Estimates for ideal, clean interfaces

Within ML-r2SCAN+rVV10, the cubic HfW$_{2}$ (110)/half-Heusler HoNiSb (110) interface (remark: this method failed a lab check: work of separation) is found to have an interface separation energy of 3.26 J/m².